1. Ag2 Pt1 W7 (No. 8): ML-r2SCAN meta-GGA imaginary part of the interband dielectric function at 3 eV 20.7
2. La4Sc8TaNb2Sb15 (P-4): ML-r2SCAN+rVV10 imaginary part of the interband dielectric function at 3 eV 14.0
3. Pt1 Zn2 Zr1 (No. 59): ML-r2SCAN meta-GGA imaginary part of the interband dielectric function at 3 eV 13.6
4. Ag1 Al1 S4 Ta1 (No. 74): ML-r2SCAN meta-GGA imaginary part of the interband dielectric function at 3 eV 4.54
5. Bi1 Ir1 Sc1 (No. 216): ML-r2SCAN meta-GGA imaginary part of the interband dielectric function at 3 eV 15.4
6. In5 Mn1 Nd3 (No. 193): ML-r2SCAN+rVV10 imaginary part of the interband dielectric function at 3 eV 13.4
7. Mg1 Ni4 Tb1 (No. 216): ML-r2SCAN meta-GGA imaginary part of the interband dielectric function at 3 eV 10.0
8. Cu12 Ni1 Pd3 (No. 123): ML-r2SCAN meta-GGA imaginary part of the interband dielectric function at 3 eV 9.2
9. Al3 Ir4 Mn1 Sr2 (No. 65): ML-r2SCAN meta-GGA imaginary part of the interband dielectric function at 3 eV 13.0
10. Co2 Ge2 Zr1 (No. 139): ML-r2SCAN meta-GGA imaginary part of the interband dielectric function at 3 eV 12.3
11. Au1 Ba2 Ca2 Ga2 Ni1 (No. 160): ML-r2SCAN+rVV10 imaginary part of the interband dielectric function at 3 eV 5.19
12. In1 Rh1 Ru2 Sc4 (No. 166): ML-r2SCAN meta-GGA imaginary part of the interband dielectric function at 3 eV 12.9
13. ZrNb2 (I4/mmm): ML-r2SCAN meta-GGA imaginary part of the interband dielectric function at 3 eV 17.7
14. Zn2Ni5Hg4W2 (P21/m): ML-r2SCAN meta-GGA imaginary part of the interband dielectric function at 3 eV 17.2
15. Ca2 Cu1 Ga4 Ni3 (No. 115): ML-r2SCAN meta-GGA imaginary part of the interband dielectric function at 3 eV 6.92
16. Al24 Ba7 Ca1 Mg14 Zn2 (No. 225): ML-r2SCAN meta-GGA imaginary part of the interband dielectric function at 3 eV 13.6
17. CoNi3As4 (Pm): ML-r2SCAN meta-GGA imaginary part of the interband dielectric function at 3 eV 13.3
18. La1 Pd1 Y1 Zn1 (No. 38): ML-r2SCAN meta-GGA imaginary part of the interband dielectric function at 3 eV 8.6
19. Au2 Cd1 Sc8 (No. 12): ML-r2SCAN meta-GGA imaginary part of the interband dielectric function at 3 eV 9.8
20. Dy5Se7 (C2/m): ML-r2SCAN meta-GGA imaginary part of the interband dielectric function at 3 eV 1.68
21. N1 Sn2 Zr4 (No. 139): ML-r2SCAN meta-GGA imaginary part of the interband dielectric function at 3 eV 13.7
22. Hf4 Hg3 N3 Sc2 Sn1 Ti2 (No. 164): ML-r2SCAN meta-GGA imaginary part of the interband dielectric function at 3 eV 12.1
23. Nb1 Ni7 Pt1 V2 W1 (No. 139): ML-r2SCAN meta-GGA imaginary part of the interband dielectric function at 3 eV 24.0
24. Sc5PdRh4 (P4/mmm): ML-r2SCAN meta-GGA imaginary part of the interband dielectric function at 3 eV 6.39